Properties predicted by machine learning for possibly hypothetical materials (not calculations)

Compound, Space group, Case, Method, Remark, Result
Ga2SiS5, P21/c, sulfur-site chlorine (Cl_S), "an ML model of the study of a defect (r2SCAN+rVV10, against HSE06's band edges, with one trapped carrier's self-interaction removed)", further charges may be stable, "formation energy of the defect with the Fermi level at mid-gap, under growth conditions that favour it 0.74 eV"
tetraarsenic trisulfide (As4S3), Pnma, interstitial hydrogen (H_i), "an ML model of the study of a defect (r2SCAN+rVV10, against HSE06's band edges)", further charges may be stable, "formation energy of the defect with the Fermi level at mid-gap, under growth conditions that favour it 1.56 eV"
Bi4Ge3O12, I-43d, interstitial Co, "an ML model of the study of a defect (r2SCAN, against HSE06's band edges, with one trapped carrier's self-interaction removed)", further charges may be stable, "formation energy of the defect with the Fermi level at mid-gap, under growth conditions that favour it 1.88 eV"
Cd2SnSiAs4, C2/m, "silicon-site aluminum (Al_Si), growth conditions giving the lowest defect formation energy", ML-r2SCAN with HSE06 band edges, further charges may be stable, formation energy with the Fermi level at midgap 0.26 eV